To the reader: each result here is what a machine-learned model estimates the named functional would give, not a calculation or measurement. Some random noise has been added.

Based on estimated r2SCAN, the relaxed film-substrate work of separation for Ta2Si(112) (CuAl2 structure) covered first with Cr at an areal density of 9.7 nm^-2 and then with CuAu(101) (remark: not checked against measurements) is estimated at about 3.2 J/m2.
Estimated HSE06 puts the binding energy (cost of moving the two defects far apart, all species neutral) for the 1NN complex of the Au_i defect with an extra Li atom between lattice sites in θ-Al2O3 at about 2.9 eV.
This section concerns the Ga-on-Ge substitution at the buried interface of ErSi-covered Ge(110) (remark: an idealized interface), whose segregation energy (dopant energy at the best interface site minus that inside the semiconductor) in estimated r2SCAN is about -0.49 eV.
For a single P atom replacing Si at the boundary between Si(001) and a film of amorphous Ba0.8La0.2O1.1 (remark: an idealized interface; a learned potential made the glass), we find the estimated r2SCAN energy of segregation (dopant at the optimal interface site minus dopant in the semiconductor) to be -0.4 eV.
Estimated r2SCAN segregation energy for substitutional Mg on the Ge site at the buried interface of Al-covered Ge(001) (remark: an idealized interface): -1.15 eV.
Checked the estimated HSE06 defect binding energy (pair and separate parts all uncharged, positive means bound) for an added Ru atom on top of the layer and a single In atom replacing Te side by side in monolayer MoTe2 and got 1.6 eV.
Estimated r2SCAN interface segregation energy for the Pt (fcc)/SiGe(110) heterointerface hosting a single Pd interstitial (remark: an idealized interface): -1.35 eV.
The entry for a layer of Ag(001) on a substrate of Ga2O3(100) (β-gallia structure) with 2.8 Cl atoms per square nanometre sandwiched between them (remark: this method failed a lab check: a work of adhesion's change between two substrates) records the estimated r2SCAN+rVV10 work of adhesion (energy per area to part the interface into relaxed surfaces, leaving the impurity where the energy is lower) as 0.44 J/m².
Our estimated HSE06 estimate of the defect-pair binding energy (all species neutral, positive for attraction) for rutile TiO2 containing substitutional Si on the O site and substitutional Sb on the O site as nearest neighbours is -1.3 eV.
For SiGe, ordered as zinc blende (the real alloy is random) containing the La_Ge substitutional defect and a single B atom replacing Si as nearest neighbours, the binding energy (energy released when two neutral defects form a neutral pair) expected from estimated HSE06 is about 1.0 eV.
We consider the 1NN complex of interstitial Ag with Si substituting for O in SrTiO3 (I4/mcm), for which the estimated HSE06 binding energy (drop in energy from two distant neutral defects to one neutral pair) is 2.61 eV.
If you need the pairwise binding energy for Sb on the Se sublattice with a single Sb atom replacing Se as its nearest neighbour in zinc-blende ZnSe (remark: all defects neutral), estimated HSE06 gives 0.38 eV.
Based on estimated HSE06, the pair binding energy (energy of the isolated neutral defects minus that of the neutral pair) for substitutional Pd on the B site directly beside Cl substituting for N in bulk hexagonal BN is estimated at 5.7 eV.
The binding energy (neutral pair relative to its separate neutral parts, positive if bound) for substitutional Nb in the first coordination shell of a single Cr interstitial in silicon, according to estimated HSE06, is about 1.7 eV.
